README: all listed values are machine-learned estimates of what the stated method would give and should not be cited as calculations or measurements. Some random noise has been added.

Applied to tungsten at an interstitial site added to a monovacancy with one N substituted in its first shell in diamond cubic Si (Fd-3m), ML-predicted HSE06 hybrid DFT gives the interstitial detachment energy (cost of moving the added interstitial far from the cluster, all species neutral) as 3.20 eV.
In this work, the pair binding energy for neutral defects (positive = bound) for F on Si's site next to Y on Si's site in diamond cubic Si (Fd-3m) at the ML-predicted HSE06 hybrid DFT level is 3.77 eV.
In the case of the lithium-zirconium pair (Li(i)–Zr(i)) in zinc-blende Si0.5Ge0.5 (alloy with ordered site occupancy), the binding energy (neutral defects, energy cost of separating the pair) from ML-predicted HSE06 hybrid DFT is 1.0 eV.
For a vacancy of Si next to C on Si's site in zinc-blende SiGe (F-43m, an ordered alloy), ML-predicted HSE06 hybrid DFT gives the binding energy (positive if they attract) (between neutral defects) as 0.4 eV.
Method: ML-predicted HSE06 hybrid DFT; property: pair binding energy (neutral pair from neutral constituents, positive if bound); structure: a H atom occupying a Si lattice site complexed with a Ta interstitial defect in zinc blende Si0.5Ge0.5 (F-43m, ordered arrangement of the alloy atoms); value: about 2.4 eV.
The ML-predicted HSE06 hybrid DFT number for the pair binding energy (positive = bound) for neutral pair from neutral constituents of a nitrogen interstitial paired with a carbon interstitial in diamond-cubic Ge (Fd-3m) is 2.40 eV.
Within ML-predicted HSE06 hybrid DFT, the pair binding energy (isolated defects minus complex) for neutral pair from neutral constituents for S on Ge's site next to Sn on Si's site in zinc-blende SiGe (F-43m, an ordered alloy) comes to 1.18 eV.
Note on Mo on Si's site next to interstitial Ag in diamond cubic Si (Fd-3m): complex binding energy (positive if bound) for neutral pair from neutral constituents with ML-predicted HSE06 hybrid DFT is 3.1 eV.
When Sr on Si's site next to interstitial Ag in diamond cubic Si (Fd-3m) is treated with ML-predicted HSE06 hybrid DFT, the Eb (neutral pair from neutral constituents, positive means attraction) is 2.29 eV.
